ML estimates.

ML-HSE06 + SOC run on Hg0.3125Zn0.375Cd0.3125Se/GaAs0.4375Sb0.5625 on GaP(001) (remark: this method failed a lab check) finished: CBO (GaAs0.4375Sb0.5625 − Hg0.3125Zn0.375Cd0.3125Se) = 0.7 eV
ML-RPBE run on Ga4BC3 (100) surface (Pm-3m, #221) finished: CO adsorption energy using the revised PBE functional of Hammer, Hansen and Nørskov = -0.6 eV